Rough figures, taken from calculations and perturbed at random

compound	symmetry	case	theory	remark	binding energy (positive if they attract) (Mg_Al(-1) + v_Al(-3) → Mg_Al–v_Al(-4)) [eV]
theta-Al2O3	No. 12	vacancy-magnesium pair (V_Al–Mg_Al)	approximate HSE	Mg_Al–v_Al(-4) may not be converged; Mg_Al–v_Al can rearrange into a lower defect; v_Al(-3) may not be converged	-0.8